| Formula | Functional | Remark | Predicted Tauc band gap [eV] |
|---|---|---|---|
| glassy 33.3Al2O3·33.3TiO2·33.3GeO2 | ML-r2SCAN with HSE06's shift | a learned potential made the glass; this method failed a lab check | 4.4 |